# Predictions of a model fitted to DFT (not first-principles results)

Calculations on a-Zr22.3Si11O66.7 with ML-r2SCAN+rVV10 (remark: a learned potential made the glass) yield a tensile modulus of 109 GPa.
Calculations on tetragonal NbP (101)/orthorhombic GeS (100) with ML-r2SCAN+rVV10 (remark: this method failed a lab check) yield a separation work of 1.3 J m⁻².
Calculations on amorphous Hf81W19 oxide with ML-r2SCAN+rVV10 (remark: a learned potential made the glass) yield a tensile modulus of 112 GPa.
With ML-r2SCAN+rVV10, we obtain for monoclinic SrAl4O7 (001)/rhombohedral RbHoS2 (11-20), lattice match 2 (remark: this method failed a lab check) a separation work of 1.1 J m⁻².
Calculations on amorphous gallium-germanium-tellurium-selenium (25 at.% Ga, 22 at.% Ge, 22 at.% Te and 31 at.% Se) with ML-r2SCAN+rVV10 (remark: a learned potential made the glass) yield an energy of formation from the elements of -0.3 eV/atom.
Calculations on a dilute Sn dopant in silver (Ag) (P63/mmc) with ML-r2SCAN meta-GGA yield an enthalpy of dissolution of the solute from its elemental form of 0.0 eV.
Calculations on a neutral missing Y atom (v_Y) in Co2GaY2 (Immm) (Y-rich limit) with ML-r2SCAN meta-GGA yield an energy of formation of 2.4 eV.
Calculations on the interface between Os and AlGaN2 (000-1) with ML-r2SCAN with HSE06 band edges (remark: this method failed a lab check) yield a Schottky barrier Φn of 2.0 eV.